Ir₄MnTi₃ (space group P4/mmm, tetragonal), (111) slab by ML-r²SCAN → electron work function 4.19 eV
Ir₂La₄Ru₇Si (space group P-4m2, tetragonal) by ML-r²SCAN → modulus of rigidity (G) 37.4 GPa
tetragonal AgInS₂(101)/SiO₂(001) [I-42d] interface by ML-r2SCAN+rVV10 (remark: this method failed a lab check) → ideal work of separation (W_sep) 1.51 J/m²
AgCoF₆Rh (space group P312, trigonal), T = 300 K by ML-r2SCAN+U → monoisotopic lattice thermal conductivity 1.97 W/mK